Surrogate-model predictions for possibly hypothetical materials

## YPt3 on AlAs(001)
ML-r²SCAN results
interface energy E_int: 0.2 J m⁻²

## Li (110)/AlN (10−10) stack
ML-r2SCAN+rVV10 with HSE06 band edges results
Schottky barrier to the conduction band: 2.5 eV

## amorphous Mg46Mo28Si26 oxide
ML-r2SCAN+rVV10 results
remark: a learned potential made the glass
density: 3.9 g/cm³

## Y2Ni2O5 (P21/c)
ML-r2SCAN+U and HSE06 results
ε(0): 15

## Sm on SiGe(110)
ML-r2SCAN with HSE06 band edges results
remark: this method failed a lab check; 4f levels left out
Schottky barrier to the conduction band: 0.6 eV

## HfTi4GaPd2O12 (#149)
ML-r²SCAN results
estimated band gap E_g: 0.0 eV

## Bi2CrVO8 (100) (#82), from the bulk band edges
ML-r²SCAN results
E_vac − E_VBM: 5.9 eV

## Hf0.62Ti0.25Ta0.13O2.06 glass
ML-r2SCAN+rVV10 results
remark: a learned potential made the glass
formation energy E_f: -3.5 eV/atom

## Ba2CaNi3Ge3 (#5)
ML-r²SCAN results
ω_p: 2.5 eV

## PdPb2 on SiGe(110)
ML-r²SCAN results
interface energy E_int: 0.6 J m⁻²

## NiTe2–InSe monolayer interface
ML-r2SCAN+rVV10 results
unrelaxed W_sep: 0.3 J m⁻²

## Fe6Mg (#166)
ML-r2SCAN, quasi-harmonic to first order results
direction-averaged linear expansion coefficient α_L(300 K) computed with the r2SCAN functional: 12 10⁻⁶/K

## Ba2Nb2WO10 (Pbca), Ba migration by the vacancy mechanism, charge: 2, path: the easiest
ML-r2SCAN on a learned potential's paths results
migration barrier E_m: 1.6 eV

## SnS2 (0001) [P-3m1]/SrZrO3 (001) [Pnma] interface
ML-r2SCAN+rVV10 with HSE06 band edges results
E_v(SnS2) - E_v(SrZrO3): -0.3 eV

## Al2Te5 (#12), Br dopant on a Te site (Br_Te)
ML-r2SCAN+rVV10 with HSE06 band edges results
remark: further charges may be stable
acceptor level (−/0) above E_v: 1.2 eV

## InSc3 (#59)
ML-r²SCAN results
ω_p: 2.4 eV

## BaHf0.75Ti0.25O3/La0.5Y0.5Al0.25Sc0.75O3 heterojunction grown on LaSc0.25In0.75O3(001)
an ML model of a dielectric-dependent hybrid + spin-orbit coupling results
remark: this method failed a lab check
E_c(La0.5Y0.5Al0.25Sc0.75O3) - E_c(BaHf0.75Ti0.25O3): 1.8 eV

## amorphous Ta52Sn24Ge14Al10 oxide
ML-r2SCAN+rVV10 results
remark: a learned potential made the glass
modulus of elasticity in tension: 97 GPa

## NaCuSnTeSe (#62)
ML-r²SCAN results
compression modulus: 34 GPa

## YN (100) [Fm-3m] deposited on GeO2 (100) [P42/mnm]
ML-r2SCAN+rVV10 results
remark: this method failed a lab check
ideal work of separation (W_sep): 0.7 J m⁻²

## ZrSiTe–MoSSe monolayer (Se side down) interface
ML-r2SCAN+rVV10 results
unrelaxed W_sep: 0.3 J m⁻²

## Cu2BeCaTe3S (#8), neutral vacancy on the Te sublattice (V_Te), in the tellurium-rich limit
ML-r2SCAN+rVV10 results
ΔE_f: 1.1 eV

## GeP (C2/m), Se on P's site, in the growth that favours it most
ML-r2SCAN+rVV10 with HSE06 band edges results
remark: further charges may be stable
formation energy with the Fermi level at midgap: 0.9 eV

## CuAl/InP (100) Schottky contact
ML-r²SCAN results
interface energy E_int: 0.9 J m⁻²

## CuZnGeO4 (010) (#20)
an ML model of the study of adsorption in HSE06 (starting from r2SCAN's structures) results
E_ads of OH (HSE06): 1.4 eV

## Ra3Ca3SiO8 (I4/mmm), interstitial O
ML-DD-RSH-CAM results
remark: further charges may be stable
donor level (0/+) above E_v: 1.3 eV

## Fm-3m Xe(111) on R-3c TeO3(01-12), fit 2
ML-r2SCAN+rVV10 results
remark: this method failed a lab check
ideal work of separation (W_sep): 0.2 J m⁻²

## HfZr2Pt3S12 (#129)
ML-GW (G₀W₀@HSE06) results
estimated band gap E_g: 1.3 eV

## Cu alloyed with Sc (T = 850 K)
ML-r²SCAN results
grain-boundary segregation free energy ΔG_seg: -0.8 eV

## SrLa5Zn2Ga2Pt2 (100) (#221)
ML-r²SCAN results
WF: 3.0 eV

## Pd7Ag5 (#25)
ML-r²SCAN results
compression modulus: 147 GPa

## TiN (001)/WO3 (010) stack
ML-r2SCAN+rVV10 results
remark: this method failed a lab check
separation work: 1.3 J m⁻²